However they are worded, all statements below give machine-learned estimates of the named method's results, not calculations or measurements. Some random noise has been added.

Note that the ML-HSE06 binding energy (energy released when two neutral defects form a neutral pair) for the 1NN complex of the Cr_Sn substitutional defect with a vacant O site in rutile SnO2 is 2.0 eV.
The neutral-interstitial binding energy for Ge (Fd-3m) containing interstitial Pt attached to a cluster of three Sn substituted next to a vacancy, according to ML-HSE06, is 3.07 eV.
For reference, the ML-r2SCAN segregation energy per dopant atom for F at an interstitial site at the buried interface of ZrCr2-covered Si(001) (remark: an idealized interface) is -1.64 eV.
With exchange and correlation described by ML-r2SCAN, the separation energy per unit area (after relaxation, impurity kept on the side that minimizes the energy) for Al(111)/TaB(101) (CrB structure) with H at an areal density of 9.3 nm^-2 between film and substrate (remark: not checked against measurements) is 1.32 J/m².
The ML-r2SCAN prediction for the relaxed film-substrate work of separation of a layer of Os(0001) on a substrate of Ni2Si(210) (Co2Si structure) with O at a coverage of 0.74 ML sandwiched between them (remark: not checked against measurements) is 0.91 J/m2.
We report the ML-r2SCAN relaxed adhesion energy (work per area to split the interface, minimized over which surface keeps the impurity) for the Cu(001)/TiSi-ended Mn5Si3-type Ti5Si3(10-11) boundary decorated with O impurities at 2.5e14 cm⁻² (remark: not checked against measurements) as about 2.28 J/m2.
For the SrSi/SiGe(110) heterointerface hosting Se on a host lattice site (remark: an idealized interface), we find the ML-r2SCAN bulk-to-interface segregation energy to be -2.7 eV.
Method: ML-HSE06; property: total cluster binding energy; structure: a vacant site bordered by three B and one Ga in substitutional positions in germanium (remark: all defects neutral); value: about 0.9 eV.
The entry for LaAlO3 (R-3c) with a single Nb atom replacing Al sitting right next to an interstitial F atom records the ML-HSE06 pair binding energy (neutral charge states, negative if unbound) as 5.67 eV.
The short answer is that the ML-r2SCAN dopant segregation energy (best interface site relative to the semiconductor interior, negative if the interface is preferred) for Te on a host lattice site where HfH2 meets Si(111) (remark: an idealized interface) is -1.8 eV.
Next is the Bi-on-Si substitution at the plane of contact between TiIr and Si(110) (remark: an idealized interface), where ML-r2SCAN puts the best-site segregation energy (interface minus semiconductor interior) at -1.41 eV.
If ML-HSE06 is used for a single Mg2V defect in Ge (Fd-3m) with one W atom in an interstitial position attached (remark: all defects neutral), the resulting stepwise interstitial binding energy is 2.4 eV.
ML-HSE06 | a complex of the Se-on-Si substitution and Ba on the Ge sublattice at nearest-neighbour separation in SiGe (F-43m) | defect binding energy (pair and separate parts all uncharged, positive means bound) | about 2.65 eV
The table lists the ML-r2SCAN interface segregation energy (referenced to the dopant inside the semiconductor, negative if the best interface site attracts it) for a single Au interstitial sitting between the Sb film and the SiGe(110) surface (remark: an idealized interface) as -2.56 eV.
The pair dissociation energy (energy needed to split the neutral pair into isolated neutral defects) obtained with ML-HSE06 for one Ta atom in place of a host Ga atom next to the Ag_Ga substitutional defect in wurtzite GaN is about 3.3 eV.
Within ML-HSE06, the pair binding energy (neutral charge states, negative if unbound) for the B_i defect captured by the In monovacancy in InGaZnO4 comes to about 6.3 eV.
